ML estimates (not simulated directly).

[ML-r²SCAN] Rb7BiW7O22 [Fd-3m]: S-wave velocity VS = 3.36 km s⁻¹
[ML-r²SCAN] tetragonal Au2SnY2 [P4_2/mnm]: S-wave velocity VS = 1.98 km s⁻¹
[ML-r²SCAN] tetragonal BiP2Zr5 [I4/mcm]: S-wave velocity VS = 3.27 km s⁻¹
[ML-r²SCAN] monoclinic Sc8Se3Sn4 [C2/m]: S-wave velocity VS = 2.78 km s⁻¹
[ML-r²SCAN] tetragonal AuRu9Sn2 [I4/mmm]: S-wave velocity VS = 2.86 km s⁻¹
[ML-r²SCAN] cubic AlHfPt2 [Fm-3m]: S-wave velocity VS = 1.141 km s⁻¹
[ML-r²SCAN] rhombohedral Ca3In2Rh7 [R-3m]: S-wave velocity VS = 2.53 km s⁻¹
[ML-r2SCAN+rVV10] orthorhombic F4H12O18 [I2_12_12_1]: S-wave velocity VS = 2.19 km s⁻¹
[ML-r²SCAN] orthorhombic Al11B6Zn3 [Amm2]: S-wave velocity VS = 4.62 km s⁻¹
[ML-r2SCAN+rVV10] orthorhombic As2MgSnSr [Cmc2_1]: S-wave velocity VS = 2.27 km s⁻¹
[ML-r²SCAN] hexagonal Ba3CaLa5 [P6_3/mcm]: S-wave velocity VS = 1.49 km s⁻¹
[ML-r²SCAN] triclinic BiCsO5S [P-1]: S-wave velocity VS = 1.50 km s⁻¹
[ML-r2SCAN+rVV10] orthorhombic AlNO4 [Pbca]: S-wave velocity VS = 3.57 km s⁻¹
[ML-r2SCAN+U+rVV10] monoclinic F8In2Mn3 [C2/m]: S-wave velocity VS = 1.29 km s⁻¹
[ML-r²SCAN] cubic Cu2RuSc [Fm-3m]: S-wave velocity VS = 2.35 km s⁻¹
[ML-r²SCAN] orthorhombic BIrSc [Cmce]: S-wave velocity VS = 2.71 km s⁻¹